According to ML-HSE, VSiF7 in P21/m has an electronic permittivity of 2.13. According to ML-HSE06, on the structure from r2SCAN, AlO3 in Imm2 has an electronic permittivity of 2.59. According to ML-r²SCAN, Au4AlO2 in R-3m has a predicted band gap of 0.00 eV. At the ML-r²SCAN level, Ti3Ru4Sb2 in R3m shows a formation energy of -0.66 eV/atom.